Values estimated by a neural network (not first-principles results)

We ran ML-r2SCAN+rVV10 with HSE06 band edges on Pm-3m CsAu(110) on I4/mmm XeF2(110) and found that its valence offset (film less substrate) is 3.27 eV.

When orthorhombic K2PtS2(011) deposited on monoclinic Nb2O5(100) is calculated with ML-r2SCAN+rVV10 with HSE06 band edges, the valence offset (film less substrate) is 3.41 eV.